Surrogate-model predictions

With ML-r²SCAN+rVV10, we obtain for a film of cubic AlSb (100) on tetragonal CuAlS$_2$ (110) a work of separation per unit area of 0.79 J m⁻². With ML-r²SCAN+rVV10, we obtain for a film of face-centered cubic Rh (100) on cubic TiRu (100) a work of separation per unit area of 6.04 J m⁻². Calculations on Re (0001) in contact with Ni$_2$Si (210) with ML-r²SCAN+rVV10 (remark: this method has passed no lab check, and failed one on pairs that react) yield an interface separation energy of 4.34 J m⁻². Calculations on Fm-3m Al(111) on Pnma Ni2Si(001) with ML-r²SCAN+rVV10 yield a work of separation per unit area of 3.25 J m⁻². With ML-r²SCAN+rVV10, we obtain for a film of tetragonal MgF$_2$ (110) on monoclinic SrBi$_2$O$_4$ (100) a work of separation per unit area of 0.34 J m⁻². Calculations on a film of FeB-type ZrGe (001) on tetragonal Nb$_5$Te$_4$ (110) with ML-r²SCAN+rVV10 yield a work of separation per unit area of 1.18 J m⁻². With ML-r²SCAN+rVV10, we obtain for a film of trigonal Ag$_2$F (01$\bar{1}$1) on cubic CsAu (110) (remark: this method failed a lab check: work of separation) a work of separation per unit area of 0.86 J m⁻². Calculations on Cmcm ZrSi2(010) on F-43m VFeSb(100) with ML-r²SCAN+rVV10 (remark: this method failed a lab check: work of separation) yield a work of separation per unit area of 3.48 J m⁻². Calculations on a film of hexagonal Cd (0001) on cubic LuS (100) with ML-r²SCAN+rVV10 yield a work of separation per unit area of 1.12 J m⁻². Calculations on a film of cubic TaN (100) on cubic CaTe (100) with ML-r²SCAN+rVV10 (remark: this method failed a lab check: work of separation) yield a work of separation per unit area of 0.78 J m⁻². Calculations on a film of orthorhombic BaZnOS (110) on marcasite-type OsSb$_2$ (010) with ML-r²SCAN+rVV10 yield a work of separation per unit area of 1.19 J m⁻². With ML-r²SCAN+rVV10, we obtain for a film of α-Co$_2$Si (001) on α-Al (111) a work of separation per unit area of 3.67 J m⁻². With ML-r²SCAN+rVV10, we obtain for K(110) on ZnWO4(010) (wolframite structure) (remark: this method failed a lab check: a work of adhesion's change between two substrates) an interface separation energy of 0.78 J m⁻². Calculations on a film of cubic TmMg (110) on rhombohedral RbLuO$_2$ (10$\bar{1}$4) with ML-r²SCAN+rVV10 (remark: this method failed a lab check: work of separation) yield a work of separation per unit area of 1.15 J m⁻². Calculations on Pm-3m FeRh(100) on Fd-3m ZnGa2O4(100) with ML-r²SCAN+rVV10 (remark: this method failed a lab check: work of separation) yield a work of separation per unit area of 3.33 J m⁻². With ML-r²SCAN+rVV10, we obtain for a film of tetragonal Co$_2$B (110) on tetragonal CuAl$_2$ (110) a work of separation per unit area of 4.05 J m⁻². Calculations on a film of orthorhombic Ni$_2$Si (001) on hexagonal Ru (0001) with ML-r²SCAN+rVV10 yield a work of separation per unit area of 4.58 J m⁻². With ML-r²SCAN+rVV10, we obtain for a film of hexagonal Nb$_3$S$_4$ (10$\bar{1}$0) on CsCl-type TbMg (110) a work of separation per unit area of 2.16 J m⁻². Calculations on a film of hexagonal MgB$_2$ (10$\bar{1}$1) on tetragonal InGaSb$_2$ (100) [zincblende (110)] with ML-r²SCAN+rVV10 (remark: this method failed a lab check: work of separation) yield a work of separation per unit area of 1.23 J m⁻². Calculations on a film of chalcopyrite CuAlTe$_2$ (103) on cubic Xe (110) with ML-r²SCAN+rVV10 yield a work of separation per unit area of 0.17 J m⁻². Calculations on Ca (111) in contact with C-terminated W$_2$C (110) with ML-r²SCAN+rVV10 (remark: this method has passed no lab check, and failed one on pairs that react) yield an interface separation energy of 2.73 J m⁻². Calculations on a film of CaCu5-type YCo$_5$ (0001) on cubic LaNi$_2$ (111) with ML-r²SCAN+rVV10 yield a work of separation per unit area of 3.69 J m⁻². Calculations on P63/mmc Sm(0001) on P6/mmm NbAu2(11-20) with ML-r²SCAN+rVV10 yield a work of separation per unit area of 3.38 J m⁻². With ML-r²SCAN+rVV10, we obtain for a film of orthorhombic RuSb$_2$ (110) on α-SrTa$_2$O$_6$ (100) a work of separation per unit area of 0.58 J m⁻². With ML-r²SCAN+rVV10, we obtain for a film of cubic AcH$_2$ (111) on hexagonal Dy (10$\bar{1}$1) a work of separation per unit area of 1.47 J m⁻². Calculations on I4/mmm TiAl3(112) on Pna21 ZnSiN2(010) with ML-r²SCAN+rVV10 (remark: this method failed a lab check: work of separation) yield a work of separation per unit area of 2.53 J m⁻². Calculations on a film of cubic Ba$_3$SnO (100) on cubic YSb (100) with ML-r²SCAN+rVV10 yield a work of separation per unit area of 0.96 J m⁻². With ML-r²SCAN+rVV10, we obtain for a film of hexagonal ScB$_2$ (11$\bar{2}$0) on hexagonal BaAg$_5$ (11$\bar{2}$1) a work of separation per unit area of 2.24 J m⁻². Calculations on Tl (0001) in contact with Si$_2$N$_2$O (010) with ML-r²SCAN+rVV10 (remark: this method failed its lab check) yield an interface separation energy of 0.76 J m⁻². Calculations on a film of orthorhombic Pd$_2$B (010) on cubic BP (110) with ML-r²SCAN+rVV10 (remark: this method failed a lab check: work of separation) yield a work of separation per unit area of 2.49 J m⁻². Calculations on a film of rhombohedral KSmS$_2$ (0001) on rhombohedral Ca$_2$PI (0001) with ML-r²SCAN+rVV10 yield a work of separation per unit area of 0.21 J m⁻². Calculations on Fm-3m HfN(100) on Pn-3m Ag2O(100) with ML-r²SCAN+rVV10 (remark: this method failed a lab check: work of separation) yield a work of separation per unit area of 3.69 J m⁻².